Source of all values: a machine-learned model estimating the named method's output, not calculations or measurements. Some random noise has been added.

The ML-estimated HSE06 number for the pairing energy (neutral pair from neutral constituents, > 0 is attractive) of the vacancy–titanium complex (v_Te–Tiᵢ) in zinc-blende ZnTe is 1.5 eV.
The table lists the ML-estimated HSE06 pairing energy for neutral defects (energy released on pairing) for scandium incorporated on the beryllium sublattice complexed with sulfur incorporated on the oxygen sublattice in wurtzite BeO as about -0.74 eV.
In the case of a complex of a phosphorus-for-germanium substitution and sodium at an interstitial site (P$_{Ge}$–Na$_{i}$) in α-quartz GeO$_2$, the pair binding energy (isolated defects minus complex) for neutral pair from neutral constituents from ML-estimated HSE06 is 1.56 eV.
ML-estimated HSE06 binding energy for the Li-on-W substitution and Li on the W sublattice side by side in ML WSe<sub>2</sub> (remark: all defects neutral): 0.8 eV.
If you need the pairing energy (neutral defects, energy cost of separating the pair) for a pair made of Sb on the Mo site and a Li interstitial in 2H-molybdenum disulphide (P6_3/mmc, hexagonal), ML-estimated HSE06 gives about 1.43 eV.
For a Sn–Cu defect pair (Sn_Si–Cu_Si) in zirconium silicate (I4_1/amd, tetragonal), the E_bind for neutral pair from neutral constituents (energy cost of separating the pair) expected from ML-estimated HSE06 is 0.7 eV.
In this work, the binding energy (positive if they attract) (between neutral defects) for a Li_{Ga}-Mn_{Ga} pair in GaInO4Zn (P2/m, ordered mixed crystal) at the ML-estimated HSE06 level is 2.0 eV.
The ML-estimated HSE06 association energy (neutral defects, > 0 is attractive) for a substitutional chlorine impurity at the oxygen site neighboring a substitutional manganese impurity at the germanium site in α-quartz germanium(IV) oxide (P3121) is 4.61 eV.
For the binding energy (energy cost of separating the pair) for neutral pair from neutral constituents of a substitutional C impurity at the O site neighboring a substitutional P impurity at the Sn site in rutile SnO2 (P42/mnm), ML-estimated HSE06 yields about 3.08 eV.
[ML-estimated HSE06] The binding energy Eb (neutral defects, positive = bound) for an O–Si defect pair (Oᵢ–Si_N) in wurtzite gallium(III) nitride is 2.98 eV.
System: Y on Hf's site next to interstitial Pt in HfSiO4 (I41/amd); functional: ML-estimated HSE06; Eb for neutral defects (isolated defects minus complex): about 5.9 eV.
For reference, the ML-estimated HSE06 pair binding energy for neutral pair from neutral constituents (positive means attraction) for a vacancy of P next to Nb on Ga's site in zinc-blende GaP (F-43m) is 1.76 eV.
Modelling Cu at a site normally held by W and an added Ru atom on top of the layer side by side in ML WS<sub>2</sub> with ML-estimated HSE06, one finds that the binding energy (separated minus paired, all defects neutral) is 4.52 eV.
We report the ML-estimated HSE06 complex binding energy (> 0 is attractive) for neutral defects for O on Te's site next to interstitial Nb in ZnTe (F-43m) as 1.5 eV.
The entry for the complex formed by substitutional H on the S site and a Zr interstitial defect in 2H-tungsten(IV) sulfide records the ML-estimated HSE06 complex binding energy (neutral pair from neutral constituents, energy cost of separating the pair) as about 2.6 eV.
Note that the ML-estimated HSE06 binding energy (positive if they attract) (between neutral defects) for the Mn–Pd complex (Mn_Al–Pd_Al) in zinc-blende aluminum arsenide (F-43m, no. 216) is about 0.83 eV.
Q: What is the ML-estimated HSE06 E_bind for neutral pair from neutral constituents (energy released on pairing) for the chromium–chromium complex (Cr(Si)–Cr(i)) in β-silicon nitride? A: 4.96 eV.
